# A fitted model's guesses for possibly hypothetical materials (not first-principles results)

With ML-r²SCAN, we obtain for the Sn5RhSc (102) surface (No. 123) a surface energy γ of 0.6 J/m^2.
Calculations on TiFe24Zn7 (Ibca) with ML-r²SCAN yield a modulus of rigidity of 56 GPa.
Calculations on a C antisite on the O site (C_O) in GaScCO (No. 186) (at the defect's most favorable μ limit) with ML-r²SCAN with HSE06 band edges (remark: further charges may be stable) yield an E_form (E_F at midgap) of 2.8 eV.
With ML-r²SCAN, we obtain for 65.8SiO2-20.1Na2O-14.1B2O3 glass (mol%) (remark: a learned potential made the glass) a low-frequency dielectric constant of 5.1.